These calculated values have been blurred a little, so none is exact

{"compound": "monoclinic hafnium dioxide", "space_group": "P2₁/c, monoclinic", "system": "defect pair of W replacing Hf and Si replacing Hf (W_Hf–Si_Hf)", "method": "approximate HSE06", "binding energy (positive if they attract) (Si_Hf(+1) + W_Hf(+2) → Si_Hf–W_Hf(+3)) [eV]": 0.39}